Estimates from a network trained on simulations for materials that may not exist:

[ML-HSE] AcCe₂Tl₃S₆ (space group C2/m): predicted least direct gap = 2.98 eV
[ML-r2SCAN+rVV10] Bi₂CaSiO₆ (space group Pna2₁): predicted least direct gap = 3.46 eV
[ML-HSE] GaSbSiO₂ (space group P6₃mc): predicted least direct gap = 1.67 eV
[ML-HSE] SrYbAuN₂Cl₂ (space group C2): predicted least direct gap = 2.30 eV
[ML-HSE] ZrMg₂ON₂ (space group P3̄m1): predicted least direct gap = 3.34 eV
[ML-HSE06+D3] ZnH2 (space group P42/nmc): predicted least direct gap = 4.52 eV
[ML-r²SCAN] PuNaO₄ (space group P2₁/c): predicted least direct gap = 1.80 eV
[ML-r2SCAN+rVV10] BiIn2Te4 (space group I4/m): predicted least direct gap = 1.01 eV
[ML-HSE] Mg₂PBr (space group I4̄2d): predicted least direct gap = 3.18 eV
[ML-HSE] InPbKF₆ (space group C2/c): predicted least direct gap = 5.86 eV
[ML-r2SCAN+rVV10] PaOTeI (space group R3m): predicted least direct gap = 0.59 eV
[ML-r2SCANh] KTlSn2Te3 (space group Pmn21): predicted least direct gap = 1.17 eV
[ML-r²SCAN] Bi₂Ni₂ZrCa (space group I4̄2d): predicted least direct gap = 0.56 eV
[ML-HSE] PaNiTlO₃ (space group Cmcm): predicted least direct gap = 1.58 eV
[ML-HSE06+D3] kesterite ZnAg₂SiS₄: predicted least direct gap = 3.09 eV
[ML-r2SCAN+U] SbLaMnSnO₆ (space group Cmc2₁): predicted least direct gap = 1.92 eV